All results below come from a machine-learned surrogate that estimates what the named method would give; none is a calculation or measurement. Some random noise has been added.

ML-r²SCAN+rVV10 predicts the relaxed interfacial work of separation for the Mo (110)/B-type pentoxide-type Nb2O5 (111) junction incorporating C at an areal density of 11.9 nm^-2 (remark: this method failed a lab check: a work of adhesion's change between two substrates) to be about 0.86 J/m^2.
For the relaxed interfacial work of separation of Pb (111) in contact with rock salt-type MgO (110) across an interface containing 5.4 atoms/nm² of Cr (remark: this method failed a lab check: a work of adhesion's change between two substrates), ML-r²SCAN+rVV10 yields 1.3 J/m^2.
In ML-r2SCAN, the relaxed film-substrate work of separation associated with Bi (0001) on zircon-type ZrSiO4 (101) with Zr impurities at 1.1e15 cm⁻² trapped beneath the film (remark: not checked against measurements) is 1.81 J/m^2.
Within ML-r2SCAN, the relaxed film-substrate work of separation for TiN (001) in contact with SiC (110) (zinc blende type) across an interface containing 2.8 S atoms per square nanometre (remark: not checked against measurements) comes to 0.30 J/m^2.
Question: For the Ru (0001)/C-ended ζ-Fe2N-type W2C (110) stack with 5.8 atoms of F per square nanometre between the layers (remark: this method has passed no lab check, and failed one on pairs that react), what is the impurity-modified work of separation in ML-r²SCAN+rVV10? Answer: about 1.34 J/m^2.
With ML-r²SCAN+rVV10, the relaxed work of separation (cost per unit area of detaching the film, with the impurity on the more favourable face) for the W (110)/X2 oxyorthosilicate-type Y2SiO5 (-111) interface with Cl at an areal density of 4.0 nm^-2 (remark: this method failed a lab check: a work of adhesion's change between two substrates) is about 0.4 J/m^2.
